Approximate values from a learned model for real and hypothetical materials

LaNd3Zn2O8 [#15] was studied in ML-r²SCAN (remark: without LO-TO splitting), where its top optical phonon equals 648 cm-1.
Within ML-r²SCAN, amorphous Bi44Ga38La18 oxynitride with 64% N (remark: a learned potential made the glass) is found to have a static dielectric constant of 23.2.
Cu at infinite dilution in Cr [#229] was studied in ML-r²SCAN, where its heat of solution from its element equals 0.90 eV.
In8As7N [#216] was studied in ML-r²SCAN+rVV10, where its mean linear thermal expansion at 300 K equals 5.2 ppm/K.